crystal, space group, theory, static dielectric constant
SrZn2OTe2, R3m, "ML-r2SCAN, with HSE06's ε∞", 11